Rough figures, taken from calculations and perturbed at random

Within approximate HSE06, a single Ge atom replacing Al paired with substitutional C on the Al site at nearest-neighbour distance in α-Al2O3 is found to have a ε(+2/+1) referenced to the valence band edge of 3.95 eV.

Within approximate HSE06, the V_Hf defect adjacent to a vacancy on the O sublattice in monoclinic HfO2 (remark: the host may rearrange around v_Hf–v_O(+1); the host may rearrange around v_Hf–v_O(0)) is found to have a ε(+1/0) above the valence band maximum of 2.23 eV.